Learned estimates of DFT results for possibly hypothetical materials (not simulated directly).

With ML-r2SCAN meta-GGA, we obtain for a (001)-oriented surface of Sn₂BiLi₃O₈ (space group P4₃2₁2) an ionisation energy of 6.25 eV.